Calculated results with some random noise added

approximate HSE06 predicts that a S atom occupying an O lattice site adjacent to a N atom occupying an O lattice site in monoclinic hafnia (P2_1/c) (remark: the host may rearrange around N_O–S_O(+3); a level of N_O–S_O may be missing) has a (+/3+) transition level above the valence band of 1.43 eV.